compound	space group	theory	onset of direct absorption at 1 per μm [eV]
ErNbW₂O₈	No. 13	ML-r²SCAN shifted to the HSE06 gap	1.3
Gd₈ZnCrO₁₄	No. 10	ML-r²SCAN+rVV10 shifted to the HSE06 gap	2.7
LiMg3(CO3)4	C2	ML-r²SCAN shifted to the HSE06 gap	1.5
AgBiOTe	No. 129	ML-r²SCAN shifted to the HSE06 gap	1.1